Estimates, from a fitted model

ML-estimated hardness [HV]
hexagonal Zr$_{3}$GeC$_{2}$ (space group P6$_{3}$/mmc, #194) = 410
HfTa2 = 370
Cr$_{2}$RuGe$_{2}$ = 605
hexagonal BrP$_{1.7}$N$_{0.3}$ (space group P6/mmm, #191) = 210
NbB$_{2}$N$_{2}$ = 3000
PtSb$_{0.57}$In$_{0.135}$Si$_{1.215}$ = 800
ZrTeP = 480
HfZn = 290
Fe<sub>2</sub>CeSi<sub>2</sub> (space group I4/mmm) = 800
MoOBr$_{2}$ (molybdenum oxide dibromide) = 270
tetragonal RbAl (space group I4/mcm, #140) = 120
H$_{12}$PdBr$_{3}$O$_{12}$F$_{7}$ = 120
MgPd$_{2}$S$_{3}$ = 340
YbMg2As2 = 528
cubic Fe$_{0.06}$Mn$_{0.94}$Au (space group Pm$\bar{3}$m, #221) = 270
Tm$_{12}$O = 110